Rough figures, taken from calculations and perturbed at random

Co(i) in charge state +3 in Al2O3 (space group R-3c) (corundum) was studied in approximate r2SCAN (remark: At the highest saddle the closed shell isn't the lowest electronic state; If the spin changes on the way, to 4 unpaired electrons, the barrier in r2SCAN in the smaller cell could be as low as 4.15 eV; If the spin changes on the way, to 2 unpaired electrons, the barrier in r2SCAN could be as low as 3.87 eV; If the spin changes on the way, to 2 unpaired electrons, the barrier in HSE06 could be as low as 3.60 eV), where its kinetic barrier to long-range diffusion (along [0 0 1]) equals 4.36 eV. Mg on Hf's site in monoclinic HfO2 (space group P21/c) was studied in approximate HSE06 (remark: the host may rearrange around Mg_Hf(+2); the host may rearrange around Mg_Hf(+1)), where its (+2/+1) level measured from the valence band maximum equals -0.13 eV.